Learned estimates of DFT results for real and hypothetical materials (not simulated directly).

With ML-r2SCAN, we obtain for the (110) surface of orthorhombic Ag2SeBr5 in Cmcm a specific surface energy of 0.09 J/m2.
With ML-HSE06, we obtain for monoclinic tripotassium hydrogen diselenate (K3HSe2O8) in C2/c an ion-clamped dielectric constant of 2.37.
With ML-HSE06, we obtain for V on Lu's site in Lu2IrO6 in P42/mnm (remark: further charges may be stable) a (+/0) charge transition level above the VBM of 0.94 eV.
With ML-r2SCAN, we obtain for trigonal CsSrCu2Sb2 in P-3m1 a ρ(300 K) of 22.9 uOhm cm.
With ML-r2SCAN, we obtain for tetragonal Mn16Be8AlSi23 in P4mm an estimated E_g of 0.00 eV.
Calculations on amorphous Si57Sc26Sr17 oxynitride with 32% N with an ML model of a learned potential yield a ρ of 3.29 g cm⁻³.
Calculations on the (301) surface of orthorhombic Au2MnGe in Pmma with an ML model of the study of adsorption in HSE06 (starting from r2SCAN's structures) yield a H adsorption energy (HSE06) of -0.03 eV.
Calculations on the P4/ncc Sr3SiO5(101)/R-3m KPrO2(0001) interface with ML-r2SCAN+rVV10 with HSE06 band edges (remark: 4f levels left out) yield an E_v(film) - E_v(substrate) of -0.88 eV.
Calculations on amorphous As31La7Se62 with ML-r2SCAN+rVV10 (remark: a learned potential made the glass) yield a formation energy per atom (E_form) of -0.22 eV per atom.
With ML-r2SCAN, we obtain for a LuTa gate electrode on SiO2 (remark: a learned potential made the glass) a work of adhesion W_ad for rigid separation of 2.94 J/m2.
With ML-r2SCAN+rVV10, we obtain for the (011) surface of orthorhombic potassium sodium hexafluorosilicate (KNaSiF6) in Pnma a specific surface energy of 0.42 J/m2.
Calculations on Ca4TlN in Cmcm with ML-PBEsol yield a ρ(300 K) of 50 uOhm cm.
Calculations on Ba3ScSe4Br in Cm with ML-r2SCAN+rVV10 (remark: without LO-TO splitting) yield an ω_max(Γ) of 288 cm^-1.
Calculations on monoclinic Rb6HBr3Cl2 in C2/m with ML-r2SCAN+rVV10 yield an electron band mass of 0.72 m_0.
Calculations on triclinic H37C18N4Cl9O10 in P-1 with ML-r2SCAN+rVV10 yield a m_h of 15.0 m_0.
Calculations on cubic Ho4OS3 in Pm-3m with ML-r2SCAN yield a ρ(300 K) of 34.2 uOhm cm.